Estimated by a model fitted to DFT

crystal; functional; remark; work of separation W_sep [J/m2]
RuO2(101) [P42/mnm] covered by WB2(0001) [P63/mmc]; surrogate r²SCAN+rVV10; -; 4.97
ZnP2(001) [P43212] covered by MgTe(10-10) [P63mc]; surrogate r²SCAN+rVV10; -; 0.5
Pr2O2S(01-11) [P-3m1] covered by AuZn(100) [Pm-3m]; surrogate r²SCAN+rVV10; this method failed a lab check: work of separation; 0.97
SmRh(100) [Pm-3m] covered by In(001) [I4/mmm]; surrogate r²SCAN+rVV10; -; 2.89
Zr5Te6(11-20) [P-3m1] covered by TbZn(110) [Pm-3m]; surrogate r²SCAN+rVV10; -; 1.83
ZnPtF6(01-12) [R-3] covered by GeO2(10-10) [P3121]; surrogate r²SCAN+rVV10; -; 1.7
Pm-3m MgAu(110) on I4/mcm V5Si3(100); surrogate r²SCAN+rVV10; -; 2.73
OsAl2(001) [I4/mmm] covered by ThSe(100) [Fm-3m]; surrogate r²SCAN+rVV10; this method failed a lab check: work of separation; 1.59
WSe2(0001) [P63/mmc] covered by NbP(101) [I41md]; surrogate r²SCAN+rVV10; this method failed a lab check: work of separation; 0.46
Ru7B3(10-10) [P63mc] covered by PtAl(100) [P213]; surrogate r²SCAN+rVV10; -; 3.43
P4/mmm TiAl(001) on Pnma Ni2Si(100); surrogate r²SCAN+rVV10; -; 4.64
BN(100) [F-43m] covered by Pd4Se(001) [P-421c]; surrogate r²SCAN+rVV10; this method failed a lab check: work of separation; 3.8